Estimated by a model fitted to DFT

When phosphorus substituting for hafnium beside carbon substituting for hafnium in monoclinic HfO2 is calculated with estimated HSE06, the binding energy for all-neutral constituents is 1.39 eV. We ran surrogate HSE06 on an interstitial O atom directly beside the N_As substitutional defect in zinc-blende GaAs and found that its charge-conserving binding energy for N_As(0) + O_i(0) → N_As–O_i(0) is 0.57 eV. We ran ML-HSE06 on Re at a site normally held by Zr in the first coordination shell of Ti on the Hf sublattice in Hf0.5Zr0.5O2 in hafnia's polar orthorhombic form, with Hf and Zr in alternate (001) planes and found that its binding energy with the Fermi level at mid-gap is 0.15 eV. We ran surrogate HSE06 on Te at a site normally held by O immediately neighbouring substitutional Te on the O site in HfSiO4 in I41/amd and found that its energy lowering upon pairing, Te_O(-2) + Te_O(0) → Te_O–Te_O(-2) is 1.24 eV.